BeNbO3F in #11 was studied in ML-r2SCAN+U shifted to the HSE06 gap, where its real part of the complex refractive index at 589 nm equals 1.95. Within ML-r2SCAN+rVV10 shifted to the HSE06 gap, In2GaUCl6 in R3 is found to have a real part of the complex refractive index at 589 nm of 2.12. Within ML-r2SCAN shifted to the HSE06 gap, YInGa4N6 in #4 is found to have a real part of the complex refractive index at 589 nm of 2.46. C9H14Br4 in P-1 was studied in ML-r2SCAN+rVV10 shifted to the HSE06 gap, where its real part of the complex refractive index at 589 nm equals 1.79. C22H32CoNb2O10 in P1 was studied in ML-r2SCAN+rVV10 shifted to the HSE06 gap, where its real part of the complex refractive index at 589 nm equals 1.74. Ca6TeS5 in #12 was studied in ML-r2SCAN+rVV10 shifted to the HSE06 gap, where its real part of the complex refractive index at 589 nm equals 2.31. Within ML-r2SCAN shifted to the HSE06 gap, Na2Ca2Mg13Si5O27 in P1 is found to have a real part of the complex refractive index at 589 nm of 1.67. Within ML-r2SCAN+U shifted to the HSE06 gap, Fr7Zn4MoF18 in C2 is found to have a real part of the complex refractive index at 589 nm of 1.64. Within ML-r2SCAN+rVV10 shifted to the HSE06 gap, RbTl2LaS3 in #1 is found to have a real part of the complex refractive index at 589 nm of 2.70. Na6NiF8 in #148 was studied in ML-r2SCAN+U shifted to the HSE06 gap, where its real part of the complex refractive index at 589 nm equals 1.40. CsRbB2Br8 in #147 was studied in ML-r2SCAN+rVV10 shifted to the HSE06 gap, where its real part of the complex refractive index at 589 nm equals 1.77. K3Rb2Sb5P10O40 in Pnma was studied in ML-r2SCAN shifted to the HSE06 gap, where its real part of the complex refractive index at 589 nm equals 1.61. Within ML-r2SCAN shifted to the HSE06 gap, BaHf(VO4)2 in #164 is found to have a real part of the complex refractive index at 589 nm of 1.97. Within ML-r2SCAN shifted to the HSE06 gap, Ra4Nd2Cu2O9 in #156 is found to have a real part of the complex refractive index at 589 nm of 2.14. Within ML-r2SCAN shifted to the HSE06 gap, Ca2HfS4 in Cmmm is found to have a real part of the complex refractive index at 589 nm of 2.43. Within ML-r2SCAN shifted to the HSE06 gap, RbKCeF6 in P312 is found to have a real part of the complex refractive index at 589 nm of 1.44. Within ML-r2SCAN shifted to the HSE06 gap, HfTeO4 in #60 is found to have a real part of the complex refractive index at 589 nm of 2.19. Within ML-r2SCAN+rVV10 shifted to the HSE06 gap, CrBiH36Se40O2 in #4 is found to have a real part of the complex refractive index at 589 nm of 2.56. AlF4 in #65 was studied in ML-r2SCAN+rVV10 shifted to the HSE06 gap, where its real part of the complex refractive index at 589 nm equals 1.37. Within ML-r2SCAN+U shifted to the HSE06 gap, KNiFe(PO4)2 in #14 is found to have a real part of the complex refractive index at 589 nm of 1.77. Within ML-r2SCAN+U shifted to the HSE06 gap, CuCrF6 in #148 is found to have a real part of the complex refractive index at 589 nm of 2.40. NaLiCdTe2 in #156 was studied in ML-r2SCAN+rVV10 shifted to the HSE06 gap, where its real part of the complex refractive index at 589 nm equals 2.78. ordered Ba0.5Sr0.5O in #152 was studied in ML-r2SCAN shifted to the HSE06 gap, where its real part of the complex refractive index at 589 nm equals 1.87. TlHgScF6 in #149 was studied in ML-r2SCAN shifted to the HSE06 gap, where its real part of the complex refractive index at 589 nm equals 1.64.